Rough figures, taken from calculations and perturbed at random

## HfO2 (Pca21), F on O's site next to interstitial H
approximate HSE06 results
transition level above valence band (+2/0): 4.15 eV